* GaTaO4 (I41md), neutral vacant oxygen site, in the oxygen-rich limit: ML-DFT-r2SCAN formation energy 5.50 eV
* Ba4LaSbSe4 (I4/m): ML-r2SCAN+rVV10 E_f -2.16 eV per atom
* monolayer phosphorene on PdTe2: ML-r2SCAN+rVV10 energy per unit area to separate the interface into unrelaxed slabs 0.33 J m-2
* K2Pd3Pt4Cl4F20 (P21): ML-DFT-r2SCAN high-frequency dielectric constant 3.25
* Si0.28125Ge0.71875/Si0.90625Sn0.09375 heterojunction on a (001) Si0.25Ge0.75 substrate: ML-HSE06 + SOC (remark: this method failed a lab check) conduction-band offset (Si0.90625Sn0.09375 minus Si0.28125Ge0.71875) -0.46 eV
* Sc3IrPd2Al3 (P-62m), (10-10) surface: ML-RPBE RPBE adsorption energy of C 2.00 eV
* Ca2VO4F (P21/c): ML-DFT-r2SCAN high-frequency dielectric constant 3.07
* iron tetraboride contact on α-Ga2O3(0001): ML-r2SCAN with HSE06 band edges (remark: this method failed a lab check) electron Schottky barrier 0.42 eV
* CeIrIn (P-62m): ML-DFT-r2SCAN G-modulus 34.8 GPa
* GdMoO4Br (P-1): ML-DFT-r2SCAN electron effective mass 2.27 mₑ
* Ba3TiS5 (I4/mcm), chromium on the titanium site, under the most favorable growth conditions for the defect: ML-r2SCAN+rVV10 with HSE06 band edges (remark: further charges may be stable) formation energy with the Fermi level at midgap 0.17 eV
* film of tetraindium tritelluride (010) (Pnnm) on ruthenium monosilicide (110) (P213): ML-r2SCAN+rVV10 with HSE06 band edges valence-band offset (In4Te3 minus RuSi) -0.02 eV
* amorphous SiO2/HfO2 with an oxide layer of 50% Ba and 50% Rb: ML-DFT-r2SCAN (remark: a learned potential made the glass; this method failed a lab check; the HfO2 is largely crystalline) threshold voltage shift -1.798 V
* monolayer tin monosulfide in contact with copper(110): ML-r2SCAN+rVV10 energy per unit area to separate the interface into unrelaxed slabs 1.42 J m-2
* Hf4U2Pb3S15 (I4/mcm): ML-DFT-r2SCAN bulk modulus B_0 56 GPa
* CaRh2PdGa4 (R-3m): ML-DFT-r2SCAN predicted E_gap 0.00 eV